crystal	functional	remark	material density [g/cm³]
SiBaAlON glass (31.4 at.% Si, 4.6 at.% Ba, 2.7 at.% Al, 41.1 at.% O and 20.2 at.% N)	ML-r2SCAN+rVV10	a learned potential made the glass	3.07
aluminum phosphorus oxide glass (Al₀.₆₇P₀.₃₃O₁.₈₃)	ML-r2SCAN+rVV10	a learned potential made the glass	2.78
amorphous Sn68W19In13 oxide	ML-r2SCAN+rVV10	a learned potential made the glass	6.63
Sb-S-P glass (38 at.% S and 12 at.% P, balance Sb)	ML-r2SCAN+rVV10	a learned potential made the glass	4.57
amorphous Na74Ge15Al7Sn4 oxide	ML-r2SCAN+rVV10	a learned potential made the glass	3.37
amorphous Fe78Zr9Si13	ML-r2SCAN	a learned potential made the glass	7.15
lanthanum zirconium tantalum oxide glass (La₀.₅₁Zr₀.₄Ta₀.₀₉O₁.₇₉)	ML-r2SCAN+rVV10	a learned potential made the glass	6.17
amorphous Y23As8Se69	ML-r2SCAN+rVV10	a learned potential made the glass	4.89
aluminum bismuth zirconium oxide glass (Al₀.₇₁Bi₀.₂₁Zr₀.₀₈O₁.₅₄)	ML-r2SCAN+rVV10	a learned potential made the glass	4.94
zinc gallium magnesium indium oxide glass (Zn₀.₅₇Ga₀.₁₈Mg₀.₁₅In₀.₁O₁.₁₄)	ML-r2SCAN+rVV10	a learned potential made the glass	5.28
Zn-Ge-Si-O glass (cation ratio Zn:Ge:Si = 83:10:7)	ML-r2SCAN+rVV10	a learned potential made the glass	5.14
Pb-Al-O glass (cation ratio Pb:Al = 83:17)	ML-r2SCAN+rVV10	a learned potential made the glass	7.55